Surrogate-model predictions for known or invented materials (not simulated directly)

Q: What does ML-r2SCAN+rVV10 with HSE06 band edges give for monolayer SnSe2 on MoSi2(110) (remark: this method failed a lab check)?
A: The electron injection barrier is 0.1 eV.

Task: estimate the ML-r2SCAN+rVV10 result for the (-111) surface of C15H19NO2S (P-1).
Answer: ionisation energy 5.3 eV

Q: What does ML-r2SCAN+rVV10 give for Fd-3m Ge(100) on R-3m Bi2Te2Se(0001) (remark: this method failed a lab check)?
A: The ideal work of separation is 0.5 J m-2.

Q: What does ML-r2SCAN+rVV10 give for a-AlZrOxNy (Al:Zr = 67:33, O:N = 38:62) (remark: a learned potential made the glass)?
A: The energy of formation ΔEf is -2.1 eV/atom.

Q: What does ML-DFT (r2SCAN) give for RhWTaV (P4mm)?
A: The predicted bandgap is 0.0 eV.

Task: estimate the ML-DFT (r2SCAN) result for a film of Ta3Zr on Al2O3, interfacial oxygen 7 nm⁻² (remark: a learned potential made the glass).
Answer: unrelaxed work of separation 2.2 J m-2

Task: estimate the ML-DFT (r2SCAN) result for Al3Ac3Rb2F20 (R-3m).
Answer: mh* 15 m_e

Task: estimate the ML-DFT (r2SCAN) result for the Ni2K2Si2O7 (100) surface (Cmc21).
Answer: ionisation energy 4.0 eV

Q: What does ML-hybrid DFT (HSE06) give for Bi5BeBrO10F2 (Pbam)?
A: The predicted bandgap is 3.0 eV.

Q: What does ML-r2SCAN+rVV10 give for a-Ge7Sb7Sn13Te73 (remark: a learned potential made the glass)?
A: The density (d) is 5.8 g/cm3.

Q: What does ML-hybrid DFT (HSE06) give for the V_{Zr} defect in ZrGeO4 (Cmmm) (remark: further charges may be stable)?
A: The (0/-) thermodynamic transition level above the valence band edge is 1.2 eV.

Task: estimate the ML-r2SCAN+rVV10 with HSE06 band edges result for the LiYF4(112)/NiAl(110) interface.
Answer: electron injection barrier 3.8 eV